Machine-learning estimates, not calculations

{"formula": "theta-alumina", "case": "N-Li pair (Nᵢ–Li_Al)", "xc": "ML-HSE", "remark": "shallow levels aren't counted", "E(0/1-) - E_VBM [eV]": 2.13}
{"formula": "monoclinic hafnium oxide", "sg": "P2₁/c", "case": "Cu-K pair (Cuᵢ–K_Hf)", "xc": "ML-predicted HSE", "remark": "shallow levels aren't counted", "E(1+/0) - E_VBM [eV]": 1.08}
{"formula": "c-indium oxide", "case": "Sc-B pair (Sc_In–B_In)", "xc": "estimated HSE", "remark": "shallow levels aren't counted", "E(2+/1+) - E_VBM [eV]": 0.32}
{"formula": "bixbyite scandium oxide", "case": "vacancy-Se pair (Va_O–Se_O)", "xc": "estimated HSE", "remark": "shallow levels aren't counted", "E(1-/2-) - E_VBM [eV]": 5.64}
{"formula": "zinc oxide", "case": "pair made of a vanadium interstitial defect and a Cl interstitial defect", "xc": "ML-HSE", "remark": "shallow levels aren't counted", "E(3+/2+) - E_VBM [eV]": 1.33}
{"formula": "aluminum nitride", "case": "Ba-B pair (Ba_Al–B_Al)", "xc": "estimated HSE", "remark": "shallow levels aren't counted", "E(0/1-) - E_VBM [eV]": 1.92}
{"formula": "α-quartz silica", "case": "Li-C pair (Liᵢ–Cᵢ)", "xc": "estimated HSE", "remark": "shallow levels aren't counted", "E(1+/0) - E_VBM [eV]": 3.97}
{"formula": "monoclinic zirconia", "sg": "P2₁/c", "case": "Na-Cl pair (Naᵢ–Cl_O)", "xc": "surrogate HSE", "remark": "shallow levels aren't counted", "E(2+/1+) - E_VBM [eV]": 4.68}
{"formula": "4H-silicon carbide", "case": "Cu-Ti pair (Cuᵢ–Ti_Si)", "xc": "estimated HSE", "remark": "shallow levels aren't counted", "E(0/1-) - E_VBM [eV]": 2.67}